The (01-1) surface of Zr2H2C5N6O12 in P-1 (from the bulk band edges) was studied in ML-r²SCAN, where its ionization potential equals 7.57 eV.
cubic NaSr3O3F in I-43m was studied in ML-PBEsol, where its heat of formation equals -2.71 eV/atom.
Within ML-HSE06, orthorhombic La4Ni2Ag in Cmcm is found to have a predicted energy gap of 0.00 eV.
a monoclinic AcAlC2N2O4(110) slab in C2/c was studied in ML-r²SCAN, where its ionization potential equals 6.65 eV.
Within ML-r²SCAN, orthorhombic AgMgPt2O6 in Cmmm is found to have a clamped-ion dielectric permittivity ε(∞) of 8.9.
Within ML-r²SCAN, a triclinic Ca7MgZn8Sn8N16(100) slab in P-1 is found to have a surface energy per unit area of 0.70 J/m^2.
the tetragonal SrMoO4 (001)/monoclinic In2Ge2O7 (110) heterojunction was studied in ML-r²SCAN+rVV10 with HSE06 band edges, where its valence band offset of SrMoO4 with respect to In2Ge2O7 equals -0.16 eV.
orthorhombic La2Ti3O9 in Pmmm (300 K) was studied in ML-r²SCAN, where its monoisotopic lattice thermal conductivity equals 2.96 W/m-K.